## Pd(111)/rutile-structured MgF2(101)
ML-r2SCAN+rVV10 results
remark: this method failed a lab check
wetting angle: 133 °

## C10H14O (Cmc21)
ML-r2SCAN+rVV10 results
valence band DOS mass: 8.7 m₀

## Mn1 Si6 V2 (C2/m)
ML-r²SCAN results
DOS at the Fermi level: 0.309 per eV per atom

## As2 Ge1 (Pbam), T/K = 300
ML-r²SCAN results
upper cut-off frequency enclosing 50% of the integrated spectral thermal conductivity κ(ω): 49.8 cm⁻¹